Approximate values from a learned model for real and hypothetical materials:

FeP3O9 (No. 9) / ML-r2SCAN+U, with HSE06's ε∞ / static dielectric constant κ 7.0
MgSiO3 (No. 4) / ML-PBE0 / static dielectric constant κ 5.07
C9H15NO (No. 4) / ML-r2SCAN meta-GGA / static dielectric constant κ 3.62
ZnSb2N4 (No. 217) / ML-r2SCAN meta-GGA / static dielectric constant κ 12.9
La2Hf2O5Se2 (I4/mmm) / ML-r2SCAN meta-GGA / static dielectric constant κ 16.1
HfSiHg2Se6 (No. 20) / ML-r2SCAN and r2SCAN+rVV10 / static dielectric constant κ 15.8
YAgSeTe (No. 4) / ML-r2SCAN meta-GGA / static dielectric constant κ 17.9
Ba9Na3Nb3IrF37 (No. 2) / ML-PBEsol+U / static dielectric constant κ 10.4